Machine-learning estimates, not calculations

SiC, substitutional Mo on the Si sublattice diffusing with a Si vacancy in the +1 charge state, 3C by ML-r2SCAN → migration barrier 5.49 eV
Si2N2O (Cmc21), complex of Ge at a Si site and an O atom occupying a N site by estimated HSE06 (remark: shallow levels aren't counted) → -1/-3 ionization level above the VBM 6.51 eV
diamond-cubic Ge, complex of substitutional Ti on the Ge site and Sn substituting for Ge at nearest-neighbour separation by estimated HSE06 → fixed-charge binding energy for Sn_Ge(0) + Ti_Ge(0) → Sn_Ge–Ti_Ge(0) 0.03 eV
β-Si3N4, 1NN complex of the Si vacancy with substitutional Hf on the Si site by ML-HSE06 → binding energy at E_F = the valence band's top 1.46 eV
rhombohedral LaAlO3 (R-3c), Si on La's site next to interstitial Na by ML-predicted HSE06 → energy lowering upon pairing, Si_La(-1) + Na_i(+1) → Si_La–Na_i(0) 0.86 eV
SiGe, ordered as zinc blende (the real alloy is random), O interstitial beside an I atom occupying a Si site by surrogate HSE06 → binding energy for I_Si(0) + O_i(0) → I_Si–O_i(0) 0.31 eV
zinc-blende BAs, C on interstitial sites, q = +2 by ML-predicted r2SCAN → kinetic barrier to long-range diffusion 1.21 eV
β-Ga2O3, 1NN complex of the Mo_Ga substitutional defect with Mo on the Ga sublattice by ML-HSE06 → binding energy (positive if they attract) (Fermi level at the conduction band's bottom) 0.19 eV
Al2O3 (C2/m), interstitial Fe diffusion, θ-phase, charge 0 by ML-estimated r2SCAN → migration enthalpy 0.28 eV
wurtzite BeO (P63mc), nearest-neighbour pair of one Co atom in an interstitial position and an interstitial Co atom by ML-HSE06 (remark: shallow levels aren't counted) → -1/-2 ionization level above the VBM 8.19 eV
h-BN, nearest-neighbour configuration of the Sc-on-B substitution and the Ni_i defect by ML-estimated HSE06 (remark: shallow levels aren't counted) → +2/+1 level below the conduction band minimum 4.91 eV
hafnon, HfSiO4, Mn on Hf's site next to N on O's site by estimated HSE06 → pair binding energy (Mn_Hf(+1) + N_O(+2) → Mn_Hf–N_O(+3)) 1.33 eV
bulk 2H-WSe2, C at a site normally held by Se adjacent to a single C atom replacing Se by ML-HSE06 → fixed-charge binding energy for C_Se(-1) + C_Se(0) → C_Se–C_Se(-1) 0.7 eV
HfO2 (Pca21), complex of substitutional Mg on the Hf sublattice and a Mn_i interstitial by ML-predicted HSE06 → charge-conserving binding energy for Mg_Hf(-2) + Mn_i(+4) → Mg_Hf–Mn_i(+2) 2.8 eV
ceria (CeO2) (Fm-3m), aluminum replacing a cerium atom next to a beryllium interstitial by surrogate HSE06 → binding energy with pair and constituents neutral 3.35 eV
ZnS (F-43m), diffusing Ru interstitials carrying total charge +3, zinc-blende by estimated r2SCAN → energy barrier for diffusion (excluding formation) 1.28 eV
wurtzite GaN, Sn_Ga-Fe_i pair by estimated HSE06 → neutral-state association energy 0.06 eV
zinc-blende AlAs, +1 state of diffusing Au interstitials by surrogate r2SCAN → migration barrier 0.44 eV
zinc-blende GaAs, complex of Ta on the Ga sublattice and the As vacancy at nearest-neighbour separation by ML-HSE06 → binding energy in the neutral charge state 1.53 eV
MgO (Fm-3m), Mn_i interstitial beside lithium replacing a magnesium atom by ML-predicted HSE06 → complex binding energy, Li_Mg(-1) + Mn_i(+3) → Li_Mg–Mn_i(+2) 2.03 eV
low quartz (SiO2), complex of Cu substituting for Si and N on the O site by ML-predicted HSE06 (remark: shallow levels aren't counted) → +2/+1 charge-state transition energy above the VBM 0.7 eV
ZrN (Fm-3m), vacancy-assisted I on N sites (with V_N), rock-salt by ML-estimated r2SCAN → migration barrier 4.07 eV
Hf0.5Zr0.5O2 in hafnia's polar orthorhombic form, with Hf and Zr in alternate (001) planes, lanthanum replacing a zirconium atom next to a zirconium vacancy by ML-estimated HSE06 (remark: shallow levels aren't counted) → 0/-1 level below the conduction band minimum 4.49 eV
diamond, Ag_C-Ge_C complex by surrogate HSE06 (remark: shallow levels aren't counted) → E_C − ε(+1/0) 4.14 eV